Estimates, from a fitted model

Columns: ML-estimated formation enthalpy [eV/atom]; ML-estimated thermal conductivity λ [W/(m K)]; ML-estimated bulk modulus [GPa]; ML-estimated average atomic volume [Å³]; ML-estimated isotropic shear modulus [GPa]
RhSi2, -0.50 42.1 180 14.69 49.0
Al3H10AuO11, -1.68 3.76 66 8.13 43.2
Y2BeS4, -2.03 2.83 72 21.8 31.2
Zn0.25Cd0.75Se, -0.75 3.36 55 26.7 18.0
HgS2, -0.17 1.50 46 22.1 19.2
AlClS, -1.59 3.09 19 22.9 13.1
RhBMo (#62), -0.43 19.2 300 11.48 150
Ce4C3, -0.48 2.37 61 21.2 26.7
Sb3Ag9S11, -0.18 0.333 32 23.1 9.0
Rh5Ge3, -0.52 7.0 200 14.03 70
K4FeTe3, -0.97 1.32 17 38.4 7.2
LaLi13, 0.01 32.1 14 23.4 4.86
Ti0.9Dy0.1H1.5, -0.49 14.3 120 8.70 53
Mn3ZnHCO9, -1.74 2.47 110 10.10 47.8
Nb3C2, -0.67 32.1 260 12.75 142
CsReSe4 (Pnma), -0.59 0.97 13 32.4 6.5
CdB2O4 (Fd-3m), -2.36 7.3 170 9.54 70
Li5Pb4, -0.33 19.9 30 22.0 12.3
BIr, -0.23 35.4 280 10.27 91
AlBiSe3 (P61), -0.66 0.62 33 26.9 15.2
SbPd2, -0.50 14.8 130 16.92 23.4
MgTeO4, -1.88 18.1 150 10.98 89
La3Zn3Bi2P6, -0.86 1.76 70 23.1 35.8
Tb4O3N2, -2.99 2.86 140 15.26 71
Ni3TeS6, -0.36 3.53 69 17.33 39.9
Zr2TeF12, -3.24 1.09 20 15.32 14.6
BaS13, -0.33 1.07 11 26.5 6.8
Li3Nb2O6, -2.73 3.11 100 10.45 61
Na3LiScF7, -3.47 2.13 46 12.39 25.6
NaGaF4, -3.01 3.68 51 12.54 23.4
Cs2NaPrCl6, -2.49 0.66 20 32.2 10.6
EuBr2, -2.38 1.02 29 31.8 12.5